Calculated results with some random noise added

At the approximate HSE06 level, the B_C-Be_Si complex in 4H-SiC (remark: B_C–Be_Si can rearrange into a lower defect) shows a binding energy of the pair in charge state -3 of -1.75 eV.

At the approximate HSE06 level, C on the O site paired with an extra, interstitial Li atom in α-quartz SiO2 (remark: the host may rearrange around C_O–Li_i(+3); C_O–Li_i(+3) may not be converged) shows a pair binding energy at total charge +3 of -1.46 eV.

According to approximate HSE06, the Ga-on-Al substitution next to Ga occupying one Al site in θ-Al2O3 has a complex binding energy, Ga_Al(0) + Ga_Al(0) → Ga_Al–Ga_Al(0) of 0.24 eV.

According to approximate HSE06, substitutional S on the O site in the first coordination shell of the Ga vacancy in beta-Ga2O3 [C2/m] (remark: S_O–v_Ga(+5) may not be converged; S_O–v_Ga can rearrange into a lower defect; S_O(+4) may not be converged; the host may rearrange around S_O(+4); v_Ga(+1) can rearrange into a lower defect; the host may rearrange around v_Ga(+1); v_Ga can rearrange into a lower defect) has a binding energy of the pair in charge state +5 of 7.21 eV.

At the approximate HSE06 level, calcium in place of one gallium atom paired with substitutional manganese on the gallium sublattice in wurtzite GaN [P63mc] shows a location of ε(-1/-2) above the valence band edge of 2.4 eV.

According to approximate HSE06, Mo interstitial in charge state +2 in ZrO2 [P21/c] (monoclinic, unpaired electrons: 2) (remark: In HSE06 the form with 0 unpaired electrons is 0.13 eV lower, and its own barrier is 3.35 eV) has a migration enthalpy (along [1 0 1]) of 2.51 eV.

According to approximate HSE06, a complex of nitrogen at an oxygen site and a H_i interstitial in monoclinic HfO2 (remark: the host may rearrange around N_O–H_i(+5); N_O–H_i(+5) may not be converged) has an energy lowering upon pairing, N_O(+4) + H_i(+1) → N_O–H_i(+5) of -0.63 eV.

According to approximate HSE06, the V_Mo-V_S complex in bulk 2H-MoS2 has a binding energy of the complex formed via v_Mo(0) + v_S(0) → v_Mo–v_S(0) of 2.22 eV.

According to approximate HSE06, Ta replacing a Hf atom beside a Sr atom occupying a Hf site in Hf0.5Zr0.5O2 in hafnia's polar orthorhombic form, with Hf and Zr in alternate (001) planes (remark: the host may rearrange around Sr_Hf–Ta_Hf(+1)) has a binding energy of the +1 complex of 0.1 eV.

According to approximate HSE06, the Si_Hf-V_Hf pair in hafnon, HfSiO4 (remark: Si_Hf–v_Hf(-4) may not be converged; v_Hf(-4) may not be converged) has a complex binding energy, Si_Hf(0) + v_Hf(-4) → Si_Hf–v_Hf(-4) of 2.85 eV.